Within ML-r2SCAN and r2SCAN+rVV10, MgCdSe2 [P-4m2] is found to have a static dielectric constant of 8.0. Within ML-r2SCAN+rVV10, amorphous Si30Zn29W21Te20 oxide (remark: a learned potential made the glass) is found to have a formation energy of -2.12 eV/atom. A H interstitial (H(i)) in Na3Sn2ClF6 [R-3c] was studied in ML-r2SCAN with HSE06 band edges (remark: further charges may be stable), where its transition level above valence band (+1/0) equals 2.47 eV. Within ML-r2SCAN+rVV10, In(001)/Bi2Te3 monolayer is found to have a unrelaxed work of separation of 0.42 J/m². Within ML-r2SCAN+rVV10, Pm-3n Cr3Si(100) on I4/mmm CaO2(001) (remark: this method failed a lab check) is found to have a work of separation of 6.18 J/m². Within ML-HSE06, an AgBSeS(010) slab [Cc] (from the bulk band edges) is found to have an ionization energy of 5.85 eV. Within ML-r2SCAN, YCoGa [P4/nmm] is found to have a predicted band gap of 0.00 eV. amorphous Co79B10Mo11 was studied in ML-r2SCAN (remark: a learned potential made the glass), where its density equals 8.88 g/cm³. C13H11ClN2O7 [P-1] was studied in ML-r2SCAN+rVV10, where its hole mass equals 10.6 m_e. Within ML-r2SCAN, Sc3GaO6 [R-3] is found to have a formation energy of -3.42 eV/atom. Within ML-r2SCAN, a GaPtPd2(001) slab [Pmmn] is found to have a work function of 4.91 eV. Sc2TcIn [Fm-3m] was studied in ML-r2SCAN, where its plasma frequency equals 4.31 eV.